Neural-network predictions for real and hypothetical materials (not calculations)

At the ML-r2SCAN+rVV10 level, melt-quenched amorphous Al<sub>0.39</sub>P<sub>0.38</sub>Si<sub>0.23</sub>O<sub>1.99</sub> (remark: a learned potential made the glass) shows a formation energy of -2.8 eV atom⁻¹.
According to ML-r2SCAN, monoclinic As<sub>4</sub>PdV<sub>2</sub> (space group C2/m) has a plasma frequency of 2.9 eV.
At the ML-r2SCAN level, neutral V<sub>O</sub> in cubic O<sub>2</sub>Ti (space group Fm-3m) (O-rich conditions) shows a defect formation energy of 4.4 eV.
According to ML-r2SCAN, orthorhombic C<sub>4</sub>ScZr<sub>3</sub> (space group Cmmm) has a K<sub>0</sub> of 214 GPa.
At the ML-r2SCAN+rVV10 with HSE06 band edges level, F-43m ScNiSb(100) on Pm-3m BaZrO3(100) shows a valence band offset (ScNiSb relative to BaZrO<sub>3</sub>) of 3.7 eV.
At the ML-r2SCAN+D3 level, melt-quenched amorphous Te<sub>0.44</sub>Ge<sub>0.29</sub>Sb<sub>0.21</sub>S<sub>0.06</sub> (remark: a learned potential made the glass) shows a formation energy of 0.0 eV atom⁻¹.
According to ML-r2SCAN+rVV10, the 1L-MoTe<sub>2</sub>/Ag(100) interface has an unrelaxed work of adhesion of 0.8 J/m2.
At the ML-r2SCAN+rVV10 level, rhombohedral BaBi<sub>2</sub>O<sub>4</sub> (space group R-3m) shows an E<sub>f</sub> of -1.8 eV atom⁻¹.